## C2MgO6Sc (R-3), V_O
ML-r2SCAN with HSE06 band edges results
remark: further charges may be stable
(+/0) charge transition level above the VBM: 2.51 eV

## Sr2ZnO3 (Pnma), La on Sr's site
ML-HSE06 results
remark: further charges may be stable
(+/0) charge transition level above the VBM: 4.36 eV

## Li4P2Zn (R-3m), Ge_P
ML-r2SCAN with HSE06 band edges results
remark: further charges may be stable
(+/0) charge transition level above the VBM: 0.20 eV

## Lu2O6W (P2/c), Al_O
ML-r2SCAN with HSE06 band edges results
remark: further charges may be stable
(+/0) charge transition level above the VBM: 3.70 eV